A fitted model's guesses for known or invented materials (not calculations).

formula & space group & system & functional & remark & result \\
\hline
SnGeSe$_{2}$ & Pmc2$_{1}$ & - & ML-DFT (r2SCAN) & - & shear elastic modulus 17 GPa \\
FrAlSiO4 & Pna21 & - & ML-DFT (r2SCAN) & - & ion-clamped dielectric constant 2.6 \\
interface of HgTe with Si$_{1-x}$Ge$_{x}$ (x = 0.53125) on Ge(110) & - & - & ML-HSE06+SOC & this method failed a lab check & hole barrier from HgTe into Si$_{0.46875}$Ge$_{0.53125}$ 0.8 eV \\
CuZrO$_{3}$ & R$\bar{3}$ & Cu vacancy (Va$_{\mathrm{Cu}}$) diffusion, ion charge: 2, path: the easiest & ML-r2SCAN on a learned potential's paths & - & migration barrier E$_{m}$ 1.4 eV \\
Hf$_{2}$N$_{2}$Te & P6$_{3}$/mmc & point defect O$_{\mathrm{N}}$, in the growth that favours it most & ML-r2SCAN with HSE06 band edges & further charges may be stable & formation energy with the Fermi level at midgap -0.3 eV \\
PtAlF$_{6}$ & P$\bar{1}$ & - & ML-r2SCAN and HSE06 & - & static dielectric constant ε$_{0}$ 5.2 \\
P2/c ScNbO$_{4}$(010)/I4/mmm Ca$_{2}$ZnN$_{2}$(001) heterostructure & - & - & ML-r2SCAN+rVV10 with HSE06 band edges & - & hole barrier from ScNbO$_{4}$ into Ca$_{2}$ZnN$_{2}$ -3.5 eV \\
Co$_{2}$Al$_{2}$Ge & P$\bar{3}$m1 & - & ML-DFT (r2SCAN) & - & bulk modulus B 162 GPa \\